Estimated by a model fitted to DFT

formula	method	remark	W_sep [J m⁻²]
MgPSe₃(0001) on a PbTi₃O₇(001) substrate	estimated r2SCAN+rVV10	-	0.4
SrZnO₂(001) on a BaO(100) substrate	estimated r2SCAN+rVV10	-	0.98
MoP₂(010) on a Pt₂Si₃(0001) substrate	estimated r2SCAN+rVV10	-	1.65
Ni(110) on a WC(101̄0) substrate	estimated r2SCAN+rVV10	-	4.36
Fm-3m CoSi2(110) on Pm-3m MgPd(100)	estimated r2SCAN+rVV10	-	3.34
Mo(110) on a La₁₀Si₈O₃(101̄0) substrate	estimated r2SCAN+rVV10	-	2.98
Fm-3m ScS(100) on P42/mnm TiO2(100)	estimated r2SCAN+rVV10	this method failed a lab check: work of separation	1.39
Ti₃AlN(110) on a TiB₂(101̄1) substrate	estimated r2SCAN+rVV10	-	4.55